Note: every value here is a machine-learned estimate of the named method's result; none was calculated or measured. Some random noise has been added.

When Au(111)/ZrO2(001) (baddeleyite structure) with a sheet density of 9.3e14 F atoms per cm² between film and substrate (remark: not checked against measurements) is treated with ML-estimated r2SCAN, the work of separation after relaxation is 1.3 J/m².
We report the ML-estimated HSE06 defect-defect binding energy for the nearest-neighbour configuration of H occupying one As site and an interstitial Mn atom in GaAs (F-43m) (remark: all defects neutral) as 2.0 eV.
This section concerns the V_Sn defect immediately neighbouring a single Be atom replacing Sn in SnO2, whose neutral-pair binding energy in ML-estimated HSE06 is about 2.3 eV.
The value we adopt for the ML-estimated HSE06 binding energy (energy released when two neutral defects form a neutral pair) of α-Al2O3 containing one S atom in place of a host O atom and an extra N atom between lattice sites as nearest neighbours is about 0.4 eV.
Entry for N-ended ε-TaN-type TaN(11-21) coated with Ni(001), with B at a dose of 7.6e14 cm^-2 at the boundary (remark: not checked against measurements): ML-estimated r2SCAN work of separation (relaxed separated slabs minus the joined interface, per unit area, with the impurity on its preferred side) = about 2.51 J/m².
ML-estimated HSE06 | Cl at a site normally held by O with the Pt_In substitutional defect as its nearest neighbour in bixbyite In2O3 | pairing energy (isolated neutral defects minus neutral pair, positive if bound) | about 0.0 eV
If you need the segregation energy (energy change on moving the dopant from inside the semiconductor to its most stable interface site) for an interstitial Ru atom at the interface of V on Si(110) (remark: an idealized interface), ML-estimated r2SCAN gives -2.64 eV.
Entry for silicon containing a single S interstitial attached to a monovacancy with two Sb substituted in its first shell (remark: all defects neutral): ML-estimated HSE06 stepwise interstitial binding energy = 3.3 eV.
The ML-estimated HSE06 prediction for the neutral-pair binding energy (positive when the pair is more stable than its separate neutral parts) of an interstitial Zn atom adjacent to the Hf interstitial in InP is 0.8 eV.
The ML-estimated HSE06 functional places the interstitial trapping energy (energy before capture minus energy after, neutral charge states throughout) for the defect in germanium made by adding the Li interstitial to a monovacancy with one Be substituted in its first shell at 1.49 eV.
Question: For an extra Li atom between lattice sites directly beside the Sr-on-Si substitution in SiGe (F-43m), what is the association energy (energy released on pairing, with all species neutral) in ML-estimated HSE06? Answer: 2.0 eV.
Evaluating the segregation energy (dopant energy at the best interface site minus that inside the semiconductor) for one Zn atom in place of a host Ge atom at the buried interface of Sc5Si3-covered Ge(001) (remark: an idealized interface) with ML-estimated r2SCAN gives -1.0 eV.
For the pair binding energy of a complex of substitutional Be on the Al site and one S atom in place of a host As atom at nearest-neighbour separation in AlAs (remark: all defects neutral), ML-estimated HSE06 yields 2.0 eV.
For the Se-on-S substitution and the As-on-S substitution side by side in monolayer WS2, we find the ML-estimated HSE06 neutral binding energy (referenced to the two isolated neutral defects, positive if pairing is favoured) to be about 0.58 eV.
